# Learned estimates of DFT results for real and hypothetical materials (not calculations)

* glassy As9Ge21Se10Si14Te46: an ML model of a learned potential density 4.67 g/cm³
* glassy Ge15S49Sb10Se7Si19: an ML model of a learned potential density 2.75 g/cm³
* amorphous Sc56Si37Mg7 oxide: an ML model of a learned potential density 3.21 g/cm³
* glassy Al2O3-MgO-SiO2 (33.8 mol% MgO and 12.3 mol% SiO2, balance Al2O3): an ML model of a learned potential density 2.83 g/cm³
* amorphous As87La13 oxynitride with 40% N: an ML model of a learned potential density 4.48 g/cm³
* glassy Y2O3-GeO2-Sc2O3 (41.6 mol% Y2O3 and 4.4 mol% Sc2O3, balance GeO2): an ML model of a learned potential density 4.62 g/cm³
* glassy As13Ge16Se11Si13Te47: an ML model of a learned potential density 4.67 g/cm³
* glassy Si0.57Al0.28Sr0.15OxNy (N/(N+O) = 0.08): an ML model of a learned potential density 2.82 g/cm³
* glassy Ta2O5-SiO2-Al2O3 (31.7 mol% Ta2O5 and 9.2 mol% Al2O3, balance SiO2): an ML model of a learned potential density 4.39 g/cm³
* glassy La2O3-SiO2 (34.2 mol% La2O3, balance SiO2): an ML model of a learned potential density 4.61 g/cm³
* amorphous Ga90Sr10 oxide: an ML model of a learned potential density 4.24 g/cm³
* glassy Ge42S46Si12: an ML model of a learned potential density 3.10 g/cm³